formula; method; remark; n-type barrier height [eV]
Cu (100)/Bi2Se3 monolayer junction; ML-r2SCAN+rVV10 with HSE06 band edges; this method failed a lab check; -0.80